Learned estimates of DFT results (not calculations).

amorphous ZnO-La2O3 (molar ratio 85.7:14.3) by ML-r²SCAN+rVV10 (remark: a learned potential made the glass) → Young's modulus of elasticity 80 GPa
PtCoO2(0001)/Tl2BeF4(100) interface by ML-r²SCAN+rVV10 with HSE06 band edges (remark: this method failed a lab check) → n-type Schottky barrier 2.2 eV
Ru5Au3 [Cmmm] by ML-r2SCAN → bulk modulus B0 225 GPa
AlGaAs (Al fraction 0.125)/Si0.09375Ge0.78125Sn0.125 interface, coherently strained to (001)-oriented GaAs by ML-HSE06 + SOC (remark: this method failed a lab check) → conduction band offset of Si0.09375Ge0.78125Sn0.125 with respect to Al0.125Ga0.875As -0.1 eV